Throughout this document, values are a machine-learned model's estimates of what the named functional would produce, not calculations or measurements. Some random noise has been added.

Estimated r2SCAN interface segregation energy (referenced to the dopant inside the semiconductor, negative if the best interface site attracts it) for substitutional Te on the Si site at the interface that Si(110) forms with HfGe2 (remark: an idealized interface): -2.41 eV.
The estimated r2SCAN prediction for the best-site segregation energy of one B atom in an interstitial position located at the Si(110)/CoSi (FeSi type) boundary (remark: an idealized interface) is -3.61 eV.
In the case of the Na (bcc)/Si(110) interface with a substitutional N atom (remark: an idealized interface), the segregation energy (best interface site versus semiconductor bulk, negative values favour pile-up) from estimated r2SCAN is -2.2 eV.
The estimated r2SCAN result for the dopant segregation energy (best interface site relative to the semiconductor interior, negative if the interface is preferred) of substitutional Zn at the interface of Si(001) with an overlayer of Pd3B (remark: an idealized interface) is -2.18 eV.
Checked the estimated r2SCAN interface segregation energy (referenced to the dopant inside the semiconductor, negative if the best interface site attracts it) for an interstitial Mn atom at the interface that Si(001) forms with NbGe2 (remark: an idealized interface) and got -2.4 eV.
For the interface segregation energy (referenced to the dopant inside the semiconductor, negative if the best interface site attracts it) for Mg at a site normally held by Si at the plane of contact between Ni3Ge and Si(110) (remark: an idealized interface), the estimated r2SCAN value is -2.2 eV.
Q: What is the estimated r2SCAN segregation energy (minimum dopant energy over interface sites minus its energy within the semiconductor) for the Sr5Si3/SiGe(001) heterointerface hosting the B_i defect (remark: an idealized interface)? A: about -2.2 eV.
With estimated r2SCAN, the segregation energy for an interface between AuSn and Si(001) containing a single Zr interstitial (remark: an idealized interface) is about -2.5 eV.
Property: interfacial dopant segregation energy; system: the Tl/Ge(001) interface with an interstitial Mn atom (remark: an idealized interface); estimated r2SCAN value: -1.31 eV.
